# Machine-learning estimates for known or invented materials

Compound; Symmetry; Method; Hydrostatic bulk modulus [GPa]
In4SnHg2Se2; I4/mmm; ML-DFT-r2SCAN; 39
Ti4In2BN; P-3m1; ML-DFT-r2SCAN; 131